formula	symmetry	system	method	remark	result
PdInTeO6	P42nm	-	ML-DFT (r2SCAN)	-	atomization energy per atom 3.9 eV per atom
K3ErI6	C2	-	ML-r²SCAN+rVV10 shifted to the HSE06 gap	-	optical constant n at 589 nm 1.9
HfCuGeSb	P4/nmm	-	ML-DFT (r2SCAN)	-	luminous transmittance of a 10 nm thick film 23 %
La12Fe26CoCu	I4/mcm	-	ML-DFT (r2SCAN)	-	average volume per atom 19 Å³ per atom
Pnma SrNbO3(010) on F-43m AlSb(110)	-	-	ML-r²SCAN+rVV10	-	shortest distance across the interface 2.0 angstrom
cubic CaS (100)/rhombohedral SbI3 (10-11)	-	-	ML-r²SCAN+rVV10 with HSE06 band edges	-	conduction band offset (CaS relative to SbI3) 1.6 eV
ScMnRhPd	F-43m	-	ML-DFT (r2SCAN)	-	vt 2.2 km s⁻¹
InZrSbO6	P3m1	-	ML-DFT (r2SCAN)	-	maximum phonon frequency 749 1/cm
NaSm3S5	P-1	-	ML-HSEsol	4f moments left out	net spin moment 0.00 μB/atom
ScGa2CrO6	R3	at a temperature of 300 K	ML-r²SCAN+U	-	κL along c 12 W/m-K
Np48Ge15Se	P1	-	ML-DFT (r2SCAN)	-	average volume per atom 23 Å³ per atom
Fe4Pd3ScSi16	P4/mmm	-	ML-DFT (r2SCAN)	-	absolute spin polarisation at the Fermi level 2 %
NiRuAs4	P2/m	-	ML-DFT (r2SCAN)	-	Curie-Weiss temperature θCW 79 K
VRhSb2	P-3m1	-	ML-DFT (r2SCAN)	-	interband contribution to ε2 at 5 eV 10
ScMn2B2	I4/mmm	-	ML-DFT (r2SCAN)	-	Debye temperature TD 704 K
MnIn5	P4/mmm	-	ML-DFT (r2SCAN)	-	cohesive energy with SOC 2.4 eV per atom